ML estimates for materials that may not exist (not simulated directly)

ML-r2SCAN gives sodium nitride(110) [Pm-3n, no. 223] a VBM depth below vacuum of 2.2 eV.
ML-r2SCAN with HSE06's shift gives amorphous Al₂O₃–ZrO₂–HfO₂ (33.3 mol% Al₂O₃, 49.3 mol% ZrO₂, 17.3 mol% HfO₂) (remark: a learned potential made the glass; this method failed a lab check) an estimated Tauc optical gap of 5.4 eV.
ML-PBEsol with spin–orbit coupling gives Mg₄IrAg [C2/m, no. 12] a ρ(300 K) of 10 micro-ohm cm.
ML-r2SCAN predicts that a N substitutional on O in zirconium orthosilicate [I4₁/amd, no. 141] (remark: further charges may be stable) has an E(0/-1) - E_VBM of 2.4 eV.
ML-r2SCAN gives amorphous ZrO₂–Ga₂O₃ (79.5 mol% ZrO₂, 20.5 mol% Ga₂O₃) (remark: a learned potential made the glass) an ε_s of 20.
ML-r2SCAN+rVV10 with HSE06 band edges predicts that NbC(100)/1L-ZrNCl (remark: this method failed a lab check) has an n-type Schottky barrier of 0.1 eV.
ML-r2SCAN+rVV10 predicts that a film of P6₃/mmc C(0001) on Pnma Ca₂Ge(001) (remark: this method failed a lab check) has a work of separation W_sep of 0.5 J/m2.
ML-r2SCAN predicts that CaBe₅I₁₂ [C2, no. 5] has an electronic dielectric permittivity ε_el (r2SCAN meta-GGA) of 3.4.
ML-r2SCAN with HSE06 band edges gives the Ta₅B₆–Ga₂AsSb(001) interface (remark: this method failed a lab check) an n-type Schottky barrier of 0.2 eV.
ML-r2SCAN gives the HfPt₃–InP(110) interface an interfacial energy σ of 1.0 J/m2.
ML-r2SCAN+rVV10 with HSE06 band edges gives Im-3m Nb(110) on top of P4/mmm Ca₃BN₃(110) (remark: this method failed a lab check) an n-type Schottky barrier of 0.0 eV.
ML-r2SCAN with HSE06's shift gives amorphous SiO₂-ZrO₂ (molar ratio 85:15) (remark: a learned potential made the glass; this method failed a lab check) an estimated Tauc optical gap of 6.1 eV.
ML-r2SCAN+rVV10 predicts that a neutral Be vacancy in BeSe [F-43m] (Be-rich) has an E_form of 4.1 eV.
ML-r2SCAN gives a-ZrO₂ with a Sr₃Zn metal gate (remark: a learned potential made the glass; this method failed a lab check) a metal gate effective work function of 3.5 eV.
ML-r2SCAN+rVV10 predicts that amorphous In₂O₃-SnO₂-ZnO (molar ratio 40.8:54.9:4.2) (remark: a learned potential made the glass) has a Young modulus of 115 GPa.
ML-r2SCAN+rVV10 predicts that a film of Pnma BaCl₂(101) on Pnnm FeAs₂(101) (remark: this method failed a lab check) has a work of separation W_sep of 0.5 J/m2.
ML-r2SCAN predicts that the (20-1) surface of Sr2GaS4 [C2/m] has a VBM depth below vacuum of 4.8 eV.
ML-r2SCAN predicts that CaCu₄As₂ [P4₂/mnm, no. 136] has an enthalpy of formation of -0.4 eV per atom.
ML-HSE06 predicts that a N substitutional on O in BaVO₂(PO₄) [P2₁/c, no. 14] (remark: further charges may be stable) has an E(0/-1) - E_VBM of 2.1 eV.
ML-r2SCAN+U+rVV10 predicts that SrLa₂MnO₆ [Cc, no. 9] has a bulk modulus B of 144 GPa.
ML-r2SCAN with HSE06 band edges gives Ta on Ti's site in PbTiO3 [P4mm] (in the growth that favours it most) (remark: further charges may be stable) a formation energy with the Fermi level at midgap of -0.1 eV.
ML-SCAN predicts that calcium ferrite-type strontium indate has an estimated bandgap energy of 2.6 eV.
ML-HSE06 with spin–orbit coupling predicts that In0.75Ga0.25As0.875P0.125/MgSe on InP(001) (remark: this method failed a lab check) has a conduction band offset (MgSe relative to In₀.₇₅Ga₀.₂₅As₀.₈₇₅P₀.₁₂₅) of 1.1 eV.
ML-r2SCAN+U predicts that MnInO(PO₄) [P2₁/c, no. 14] (remark: without LO-TO splitting) has a maximum zone-center phonon frequency (no LO-TO splitting) of 1096 cm^-1.